| formula | space group | method | reflectance at 450 nm [%] |
|---|---|---|---|
| Ti2Pd5Cu | I4/mmm | ML-r²SCAN | 61.7 |
| YSnPd₄Zn₂ | No. 166 | ML-r²SCAN | 41.8 |
| Y₃Ti₄V₈Zn₁₀Ag₅ | No. 6 | ML-r²SCAN | 54.4 |
| YCu3As2 | C2/m | ML-r²SCAN | 47.5 |
| Pd₇Al₆ | No. 166 | ML-r²SCAN | 42.0 |
| BaGa₄Zn₄ | No. 87 | ML-r²SCAN | 68.7 |
| Rh₃Au₂Sb₂ | No. 12 | ML-r²SCAN | 47.0 |
| Sc₄Ti₆Si₃Ge₃Pt | No. 10 | ML-r²SCAN | 45.6 |
| Nb₄Al₄ReTc₃ | No. 6 | ML-r²SCAN | 55.2 |
| MgNi₆Ga₅ | No. 65 | ML-r²SCAN | 40.5 |
| O3VB4 | Pm | ML-r²SCAN | 28.5 |
| La₂Pt₆P | No. 166 | ML-r²SCAN | 48.8 |
| La₅RuPt₂ | No. 12 | ML-r²SCAN | 44.0 |
| Li₂RhAs | No. 216 | ML-r²SCAN | 44.7 |
| Pd5AlP2 | Immm | ML-r²SCAN | 47.2 |
| Ag4CuGa | Cmmm | ML-r²SCAN | 63.3 |
| ScAg₆Al₅ | No. 65 | ML-r²SCAN | 65.2 |
| SrAu₂In₆ | No. 123 | ML-r²SCAN | 79.7 |
| Rh₂Sb₃ | No. 194 | ML-r²SCAN | 50.6 |
| Al₄C₂O | No. 166 | ML-r²SCAN | 22.7 |
| PrCoGe | P4/nmm | ML-r²SCAN | 41.9 |
| Hf₂Ag₂Au₃ | No. 63 | ML-r²SCAN | 47.6 |
| Y₃In₂Ge | No. 164 | ML-r²SCAN | 57.3 |
| Zr₆Fe₆S | No. 227 | ML-r²SCAN | 53.0 |
| Sb₂Co₆SiB | No. 166 | ML-r²SCAN | 46.2 |
| Ni5Au4Pt | P4/mmm | ML-r²SCAN | 56.7 |
| Zr₂Ni₂Si₃ | No. 63 | ML-r²SCAN | 47.4 |
| Sr₂AgSnSi₂ | No. 69 | ML-r²SCAN | 44.7 |
| Ga₄Au₅ | No. 139 | ML-r²SCAN | 72.4 |
| Gd2AgTl | Fm-3m | ML-r²SCAN | 45.8 |
| YTaPbB₃ | No. 187 | ML-r²SCAN | 48.9 |
| La₁₅MgAl₂₉Cu₇AgPd₂₁ | No. 99 | ML-r²SCAN | 48.0 |